Machine-learning estimates, not calculations

R-3m PtTe(0001)/Fm-3m TmN(100) was studied in ML-estimated r2SCAN+rVV10 (remark: this method failed a lab check: work of separation), where its work of separation W_sep equals 0.82 J m⁻².
K(110) deposited on MnP-structured PtSi(011) was studied in ML-estimated r2SCAN+rVV10 (remark: this method has passed no lab check, and failed one on pairs that react), where its work of separation W_sep equals 1.44 J m⁻².